These calculated values have been blurred a little, so none is exact

monoclinic HfO₂ (space group P2₁/c, monoclinic), copper-silicon pair (Cuᵢ–Si_Hf)
functional: approximate HSE06
binding energy of the complex (energy cost of separating the pair) for Si_Hf[1+] + Cuᵢ[2+] -> (Si_Hf-Cuᵢ)[3+]: 1.6 eV

monoclinic ZrO₂ (space group P2₁/c, monoclinic), fluorine-calcium pair (Fᵢ–Ca_Zr)
functional: approximate HSE06
remark: Ca_Zr–F_i(-1) can rearrange into a lower defect; the host may rearrange around Ca_Zr–F_i(-1); Ca_Zr–F_i can rearrange into a lower defect; the host may rearrange around Ca_Zr(0); the host may rearrange around F_i(0); F_i can rearrange into a lower defect
binding energy of the complex (energy cost of separating the pair) for neutral defects: 0.13 eV

α-Al₂O₃ (space group R3̄c, rhombohedral), hydrogen-chlorine pair (Hᵢ–Cl_O)
functional: approximate HSE06
binding energy of the complex (energy cost of separating the pair) for Cl_O[1+] + Hᵢ[1-] -> (Cl_O-Hᵢ)[0]: 0.84 eV

rutile GeO2 (space group P42/mnm), vacancy of Ge next to a vacancy of O
functional: approximate HSE06
remark: v_Ge–v_O can rearrange into a lower defect; v_Ge can rearrange into a lower defect
binding energy of the complex (energy cost of separating the pair) for V_Ge[3-] + V_O[2+] -> (V_Ge-V_O)[1-]: 4.06 eV

beta-Si₃N₄, oxygen-hafnium pair (Oᵢ–Hf_Si)
functional: approximate HSE06
binding energy of the complex (energy cost of separating the pair) for neutral defects: 0.94 eV

wurtzite ZnO (space group P63mc), N on O's site next to Na on Zn's site
functional: approximate HSE06
remark: the host may rearrange around N_O(+3); a level of Na_Zn may be missing
binding energy of the complex (energy cost of separating the pair) for N_O[3+] + Na_Zn[1-] -> (N_O-Na_Zn)[2+]: 1.9 eV

cubic ZnS, hydrogen-silver pair (Hᵢ–Ag_Zn)
functional: approximate HSE06
binding energy of the complex (energy cost of separating the pair) for Fermi energy at the conduction band edge: -0.69 eV

4H-SiC (space group P63mc), C on Si's site next to interstitial N
functional: approximate HSE06
remark: C_Si–N_i(+1) can rearrange into a lower defect; the host may rearrange around C_Si–N_i(+1); C_Si–N_i can rearrange into a lower defect; N_i can rearrange into a lower defect
binding energy of the complex (energy cost of separating the pair) for C_Si[0] + Nᵢ[1+] -> (C_Si-Nᵢ)[1+]: 2.3 eV

zinc-blende GaAs, carbon-arsenic pair (C_As–As_Ga)
functional: approximate HSE06
binding energy of the complex (energy cost of separating the pair) for neutral defects: 0.53 eV

c-BN, sulfur-beryllium pair (S_N–Be_B)
functional: approximate HSE06
binding energy of the complex (energy cost of separating the pair) for Be_B[1-] + S_N[1+] -> (Be_B-S_N)[0]: 0.51 eV

wurtzite GaN (space group P63mc), O on N's site next to a vacancy of N
functional: approximate HSE06
binding energy of the complex (energy cost of separating the pair) for neutral defects: 1.25 eV

hexagonal La2O3 (space group P-3m1), Sr on La's site next to Sr on La's site
functional: approximate HSE06
binding energy of the complex (energy cost of separating the pair) for Sr_La[1-] + Sr_La[1-] -> (Sr_La-Sr_La)[2-]: -0.21 eV

diamond cubic Si (space group Fd-3m), Te on Si's site next to interstitial O
functional: approximate HSE06
binding energy of the complex (energy cost of separating the pair) for Te_Si[0] + Oᵢ[0] -> (Te_Si-Oᵢ)[0]: -0.34 eV

Si2N2O (space group Cmc21), vacancy of Si next to interstitial H
functional: approximate HSE06
remark: the host may rearrange around v_Si–H_i(+1); v_Si can rearrange into a lower defect
binding energy of the complex (energy cost of separating the pair) for V_Si[0] + Hᵢ[1+] -> (V_Si-Hᵢ)[1+]: 2.07 eV

rock-salt MgO, titanium-gallium pair (Ti_Mg–Ga_Mg)
functional: approximate HSE06
binding energy of the complex (energy cost of separating the pair) for neutral defects: 0.39 eV

HfZrO₄ (space group Pc, monoclinic), strontium-fluorine pair (Sr_Hf–F_O), an ordered alloy
functional: approximate HSE06
remark: the host may rearrange around F_O–Sr_Hf(+2); the host may rearrange around Sr_Hf(+2)
binding energy of the complex (energy cost of separating the pair) for Fermi level at the host's own trapped hole's level: 0.01 eV

zinc-blende InP (space group F-43m), P on In's site next to P on In's site
functional: approximate HSE06
binding energy of the complex (energy cost of separating the pair) for Fermi energy at the conduction band edge: 0.52 eV

rhombohedral LaAlO₃ (space group R3̄c, rhombohedral), fluorine-calcium pair (F_O–Ca_La)
functional: approximate HSE06
binding energy of the complex (energy cost of separating the pair) for Fermi energy at the conduction band edge: 0.02 eV

α-quartz SiO2 (space group P3221), S on O's site next to interstitial Cu
functional: approximate HSE06
binding energy of the complex (energy cost of separating the pair) for S_O[0] + Cuᵢ[1+] -> (S_O-Cuᵢ)[1+]: 0.71 eV

2H-WSe₂ (space group P6₃/mmc, hexagonal), chlorine-chlorine pair (Cl_Se–Cl_Se)
functional: approximate HSE06
binding energy of the complex (energy cost of separating the pair) for Fermi energy at the conduction band edge: 0.64 eV

Cu2O (space group Pn-3m), Mg on Cu's site next to Mg on Cu's site
functional: approximate HSE06
binding energy of the complex (energy cost of separating the pair) for Fermi energy at the valence band edge: 0.16 eV

CuAu-I ordered InGaAs₂ (space group P4̄m2, tetragonal), vacancy-silicon pair (V_Ga–Si_In), an ordered alloy
functional: approximate HSE06
remark: Si_In–v_Ga can rearrange into a lower defect; v_Ga can rearrange into a lower defect
binding energy of the complex (energy cost of separating the pair) for Si_In[1+] + V_Ga[3-] -> (Si_In-V_Ga)[2-]: 1.19 eV

diamond-cubic Ge (space group Fd3̄m, cubic), sulfur-vacancy complex (V_Ge–S_Ge)
functional: approximate HSE06
binding energy of the complex (energy cost of separating the pair) for S_Ge[2+] + V_Ge[1-] -> (S_Ge-V_Ge)[1+]: 1.69 eV

beta-Ga2O3 (space group C2/m), In on Ga's site next to a vacancy of O
functional: approximate HSE06
binding energy of the complex (energy cost of separating the pair) for In_Ga[0] + V_O[2+] -> (In_Ga-V_O)[2+]: -0.07 eV